At the ML-r²SCAN+rVV10 with HSE06 band edges level, an Al self-interstitial in GaAl2Sb3 [Cc, #9] (remark: further charges may be stable) shows a transition level above valence band (+1/0) of 1.55 eV.
At the ML-r²SCAN with HSE06 band edges level, a Pt dopant on a W site in ZnWN2 [P63/mmc, #194] (remark: further charges may be stable) shows a transition level above valence band (+1/0) of 0.08 eV.
According to ML-DD-RSH-CAM, an Al dopant on a Mg site in ZnMgSi2N4 [I-4, #82] (remark: further charges may be stable) has a transition level above valence band (+1/0) of 5.41 eV.
At the ML-DD-RSH-CAM level, a Sb dopant on an O site in indium phosphate (InPO4) [Cmcm, #63] (remark: further charges may be stable) shows a transition level above valence band (+1/0) of 4.25 eV.